| Compound | Method | Remark | Electron barrier [eV] |
|---|---|---|---|
| BiOCl monolayer supported on HfN(100) | ML-r2SCAN+rVV10 with HSE06 band edges | this method failed a lab check | -0.78 |
| monolayer ZrSe2 on As(0001) | ML-r2SCAN+rVV10 with HSE06 band edges | this method failed a lab check | 0.23 |
| WSi2N4 monolayer supported on Zr(0001) | ML-r2SCAN+rVV10 with HSE06 band edges | this method failed a lab check | 0.41 |
| Sb2Te3 monolayer supported on NiSi2(111) | ML-r2SCAN+rVV10 with HSE06 band edges | this method failed a lab check | -0.16 |
| PtS2 monolayer supported on Ru(11-20) | ML-r2SCAN+rVV10 with HSE06 band edges | this method failed a lab check | 1.82 |
| monolayer HfSe2 on NiTe2 | ML-r2SCAN+rVV10 with HSE06 band edges | this method failed a lab check | 0.25 |
| monolayer MoSi2N4 on Ru(0001) | ML-r2SCAN+rVV10 with HSE06 band edges | this method failed a lab check | 0.35 |
| monolayer ZrSe3 on TaSe2 | ML-r2SCAN+rVV10 with HSE06 band edges | this method failed a lab check | 0.90 |
| Bi2Se3 monolayer supported on TaSe2 | ML-r2SCAN+rVV10 with HSE06 band edges | this method failed a lab check | 0.09 |
| monolayer phosphorene on Fe(110) | ML-r2SCAN+rVV10 with HSE06 band edges | this method failed a lab check | 0.60 |
| ZrSe2 monolayer supported on Cu3Au(111) | ML-r2SCAN+rVV10 with HSE06 band edges | this method failed a lab check | 0.23 |
| PtTe2 monolayer supported on NbC(100) | ML-r2SCAN+rVV10 with HSE06 band edges | this method failed a lab check | 0.50 |
| monolayer α-In2Se3 (tetrahedral In down) on Rh(111) | ML-r2SCAN+rVV10 with HSE06 band edges | this method failed a lab check | 0.47 |
| monolayer PdS2 on TaN(110) | ML-r2SCAN+rVV10 with HSE06 band edges | this method failed a lab check | 1.17 |
| PdSe2 monolayer supported on ZrTe2 | ML-r2SCAN+rVV10 with HSE06 band edges | this method failed a lab check | 1.29 |
| InSe monolayer supported on Td-MoTe2 | ML-r2SCAN+rVV10 with HSE06 band edges | this method failed a lab check | 0.73 |
| HfS2 monolayer supported on Pb(110) | ML-r2SCAN+rVV10 with HSE06 band edges | this method failed a lab check | 0.24 |
| PtS2 monolayer supported on Ta(111) | ML-r2SCAN+rVV10 with HSE06 band edges | this method failed a lab check | 2.06 |
| GaS monolayer supported on Cu(111) | ML-r2SCAN+rVV10 with HSE06 band edges | this method failed a lab check | 0.55 |
| monolayer BiOCl on ZrSiTe | ML-r2SCAN+rVV10 with HSE06 band edges | this method failed a lab check | 0.21 |
| monolayer PdSe2 on TiN(100) | ML-r2SCAN+rVV10 with HSE06 band edges | this method failed a lab check | 0.66 |
| monolayer MoSi2N4 on Al(110) | ML-r2SCAN+rVV10 with HSE06 band edges | this method failed a lab check | 0.23 |
| α-In2Se3 monolayer (octahedral In down) supported on NbN(100) | ML-r2SCAN+rVV10 with HSE06 band edges | this method failed a lab check | -0.41 |
| WSe2 monolayer supported on Au(111) | ML-r2SCAN+rVV10 with HSE06 band edges | this method failed a lab check | 0.93 |